Surrogate-model predictions

When a nearest-neighbor pair of In replacing a C atom and Be substituting for C in 4H-SiC is calculated with ML-predicted HSE06, the binding energy for Be_C(0) + In_C(+1) → Be_C–In_C(+1) is 2.43 eV.
When substitutional Sc on the Hf site adjacent to the La_Zr substitutional defect in HfZrO4 (Pc) (an ordered alloy) is calculated with ML-predicted HSE06, the binding energy for E_F pinned at the host's own trapped hole's level is 0.94 eV.
When a complex of a Cl atom occupying a N site and Ge on the Ga site in wurtzite GaN (P63mc) is calculated with estimated HSE06, the binding energy (positive if they attract) (Cl_N(0) + Ge_Ga(+1) → Cl_N–Ge_Ga(+1)) is 0.55 eV.
When a nearest-neighbor pair of a Na atom at an interstitial site and an As atom occupying an O site in alpha-quartz SiO2 is calculated with ML-HSE06, the pair binding energy (As_O(+2) + Na_i(+1) → As_O–Na_i(+3)) is -1 eV.